Machine-learning estimates for materials that may not exist

amorphous Al₀.₆₁Si₀.₂Sc₀.₁₉O₁.₆; an ML model of a learned potential; density ρ: 2.93 g/cm³
amorphous As₄₀Ga₅S₅₅; an ML model of a learned potential; density ρ: 3.17 g/cm³
amorphous Si₀.₅₆Mg₀.₃₁Sc₀.₁₃O₁.₆₂₅; an ML model of a learned potential; density ρ: 2.64 g/cm³
amorphous Ga₃Ge₁₀S₈₇; an ML model of a learned potential; density ρ: 2.18 g/cm³
amorphous Sb₅₃Si₁₉Te₂₈; an ML model of a learned potential; density ρ: 5.46 g/cm³
amorphous Si67Sr19Y14 oxynitride with 5% N; an ML model of a learned potential; density ρ: 3.18 g/cm³
amorphous La44Si41Mn15 oxide; an ML model of a learned potential; density ρ: 4.45 g/cm³
amorphous Si₀.₇₉Al₀.₂₁OxNy (N/(N+O) = 0.12); an ML model of a learned potential; density ρ: 2.42 g/cm³
amorphous Si₀.₆₈Y₀.₃₂OxNy (N/(N+O) = 0.28); an ML model of a learned potential; density ρ: 3.52 g/cm³
amorphous Sr₀.₅₂Si₀.₂₇Ta₀.₂₁OxNy (N/(N+O) = 0.07); an ML model of a learned potential; density ρ: 4.84 g/cm³
amorphous As38S50Ga12; an ML model of a learned potential; density ρ: 3.40 g/cm³
amorphous Sr₀.₅₃Al₀.₃Ta₀.₁₇OxNy (N/(N+O) = 0.23); an ML model of a learned potential; density ρ: 4.66 g/cm³
amorphous Si60La40 oxynitride with 22% N; an ML model of a learned potential; density ρ: 4.36 g/cm³
amorphous Si₀.₇₃Mg₀.₂₇OxNy (N/(N+O) = 0.32); an ML model of a learned potential; density ρ: 2.67 g/cm³
amorphous Y₀.₅₆Si₀.₄₄OxNy (N/(N+O) = 0.11); an ML model of a learned potential; density ρ: 4.15 g/cm³
amorphous Ge₁₃Sb₁₂Se₆₁Te₁₄; an ML model of a learned potential; density ρ: 4.65 g/cm³
amorphous Si₀.₃₈Al₀.₃Y₀.₂₂Ta₀.₁O₁.₇₉; an ML model of a learned potential; density ρ: 3.73 g/cm³
amorphous Si₀.₅₅Y₀.₂₃Sc₀.₂₂O₁.₇₇₅; an ML model of a learned potential; density ρ: 3.28 g/cm³
amorphous Si₀.₆₅La₀.₂₆Ti₀.₀₉O₁.₈₇; an ML model of a learned potential; density ρ: 3.44 g/cm³
amorphous Mg₀.₅₄Si₀.₄₆O₁.₄₆; an ML model of a learned potential; density ρ: 2.66 g/cm³
amorphous Ge26Si5Te44Se25; an ML model of a learned potential; density ρ: 4.73 g/cm³
amorphous Si₀.₆₄Mg₀.₃₆OxNy (N/(N+O) = 0.32); an ML model of a learned potential; density ρ: 2.72 g/cm³
amorphous Ce60Si26Ti14 oxide; an ML model of a learned potential; density ρ: 4.02 g/cm³
amorphous Ge₂₈S₆₉Si₃; an ML model of a learned potential; density ρ: 2.26 g/cm³